Surrogate-model predictions

At the surrogate r2SCAN+rVV10 level, a Rh2P(111) [Fm-3m]/RaF2(111) [Fm-3m] junction (remark: this method failed a lab check: work of separation) shows a work of separation per unit area of 1.12 J m-2.

According to surrogate r2SCAN+rVV10, an Y2C(0001) [R-3m]/TiGa3(112) [I4/mmm] junction has a work of separation per unit area of 2.49 J m-2.

According to surrogate r2SCAN+rVV10, a Sn(100) [I41/amd]/Mg3Sb2(10-11) [P-3m1] junction (remark: this method failed a lab check: work of separation) has a work of separation per unit area of 0.63 J m-2.

According to surrogate r2SCAN+rVV10, a Ta2C(0001) [P-3m1]/NbO(100) [Pm-3m] junction has a work of separation per unit area of 4.47 J m-2.